Machine-learning estimates, not calculations

When ZrSi2(010) on W2C(101) is calculated with ML-r2SCAN+rVV10, the work of separation is 4.7 J/m².